Wherever a method is named below, the value is a machine-learned estimate of what it would give, not a calculation or measurement. Some random noise has been added.

For the film-substrate work of separation (including relaxation, with the impurity remaining on the surface where it is more stable) of the Rh(111)/Sr2TiO4(001) boundary decorated with 5.3e14 atoms/cm² of magnesium (remark: this method failed a lab check: a work of adhesion's change between two substrates), ML-predicted r2SCAN+rVV10 yields 1.6 J/m².
Applied to Cr(110) on TiB(210) with 12.8 sulfur atoms per square nanometre where the two meet (remark: this method has passed no lab check, and failed one on pairs that react), ML-predicted r2SCAN+rVV10 gives the work of separation (relaxed, with the impurity staying on whichever surface gives the lower energy) as 1.69 J/m².
ML-predicted r²SCAN puts the separation energy per unit area (after relaxation, impurity kept on the side that minimizes the energy) for MgO(001) covered first with hydrogen at a dose of 1.4e15 cm^-2 and then with Cu3Au(111) (remark: not checked against measurements) at 0.07 J/m².
The ML-predicted r2SCAN+rVV10 prediction for the relaxed work of adhesion of an overlayer of In(101) on Ti-ended Ti5Si3(0001) with a sheet density of 9.1e14 zirconium atoms per cm² at the buried interface (remark: this method has passed no lab check, and failed one on pairs that react) is 2.7 J/m².
At the ML-predicted r²SCAN level, the relaxed separation work (lower of the values for leaving the impurity on the film or on the substrate) for Pt(001) deposited over fluorine at a coverage of 1/2 ML on La2SiO5(100) (remark: not checked against measurements) is about 0.91 J/m².
